Estimates, from a fitted model

# ML-estimated band gap [eV]; ML-estimated static dielectric constant; ML-estimated thermal expansion coefficient [10⁻⁶/K]; ML-estimated modulus of compression [GPa]; ML-estimated enthalpy of formation ΔH_f [eV/at.]
NdAl3H12: 3.92 10.7 13 31.5 -0.17
PNbO4: 3.09 14.2 11 60 -2.65
Tb2Pt2O7: 1.88 13.2 7.1 214 -2.23
V0.06In0.94GaO3: 3.38 12.9 7.3 197 -2.10
BeSiSb2: 1.17 12.3 5.6 66 -0.01
Nd3Si2Se7.75S0.25I: 2.11 14.5 14 44.7 -1.45
Na5Nd2GaS7: 3.09 11.9 19 40.5 -1.67
V6Cu3IO10: 0.93 15.5 11 147 -2.06
TiYF7: 5.58 7.7 7.7 42.7 -3.91
K3In3Si7S20: 3.15 9.6 14 25.0 -0.99
BSe0.5S0.5: 2.88 7.0 9 39.3 -0.49
Ag2As3I11: 1.97 14.9 29 14.9 -0.18
Pr2Hf2Sb5BrO14: 3.08 20.5 11 64 -2.49
BiS0.5Se0.5I: 1.36 41.3 22 23.4 -0.38
NbPH5CO7: 4.15 6.8 21 22.8 -1.63
Sb2ZnSe3.88S0.12 (R-3m): 1.10 43.7 16 29.4 -0.40
Zn3As1.92P0.08 (I4_1/acd): 1.00 17.1 14 66 -0.27
GdAl3Ba2O8 (Pn-3m): 5.83 12.3 7.0 97 -3.48
Cs6Zn11C3Br16: 3.89 6.8 29 16.3 -1.15
V0.05Te1.95O5 (P2_1): 2.70 14.1 11 49.2 -1.10
SrTeS3: 2.02 13.5 16 32.1 -1.00
Nb2Cu2O7: 2.49 16.5 6.9 87 -2.11
SnH5CI2.6Br0.4N2: 1.66 7.2 27 10.0 -0.31
Li1.75K0.25Se: 3.53 8.3 28 32.0 -1.43